Machine-learning estimates, not calculations

Crystal & Space group & System & Functional & Remark & Result \\
\hline
4H-SiC & P6$_{3}$mc & interstitial chromium paired with interstitial vanadium & ML-predicted DFT-HSE06 & shallow levels aren't counted & transition level ε(+3/+2) measured down from the CBM 2.39 eV \\
Hf0.5Zr0.5O2 in hafnia's polar orthorhombic form, with Hf and Zr in alternate (001) planes & - & nearest-neighbor pair of Mg on the Hf site and Cd in place of one Hf atom & ML-predicted HSE06 & shallow levels aren't counted & +1/0 level below the conduction band minimum 4.97 eV \\
β-Ga2O3 & C2/m & Mo on the Ga sublattice immediately neighbouring the Al-on-Ga substitution & ML-estimated HSE06 & shallow levels aren't counted & energy of the +1/0 transition below the conduction band bottom 1.05 eV \\